Machine-learning estimates, not calculations

crystal; symmetry; case; theory; remark; result
IGZO; P2/m; Re-Si pair (Re_Ga–Si_In), modeled as an ordered alloy; surrogate HSE06; shallow levels aren't counted; charge-state transition level (3+/2+) referenced to the VBM 2.11 eV
zinc blende silicon carbide; -; Ge-Lu pair (Ge_Si–Lu_Si); surrogate HSE06; shallow levels aren't counted; charge-state transition level (+/0) referenced to the VBM 0.14 eV
rutile tin dioxide; P4_2/mnm; B-Hf pair (B_Sn–Hf_Sn); estimated HSE06; shallow levels aren't counted; charge-state transition level (0/-) referenced to the VBM 1.02 eV
h-boron nitride; P6_3/mmc; vacancy-Na pair (v_B–Na_i); ML-predicted HSE06; shallow levels aren't counted; charge-state transition level (0/-) referenced to the VBM 1.59 eV